According to ML-r²SCAN with HSE06 band edges, Sr-site La (LaSr) in Sr3Sc2O6 (space group I4/mmm) (in the growth that favours it most) (remark: further charges may be stable) has a formation energy with Fermi level in mid gap of -1.67 eV.